# Learned estimates of DFT results for possibly hypothetical materials (not calculations)

| compound | space group | functional | remark | Fermi-level spin polarization magnitude [%] |
|---|---|---|---|---|
| DyCoGa | Pnma | ML-r2SCAN meta-GGA | 4f moments left out | 0.0 |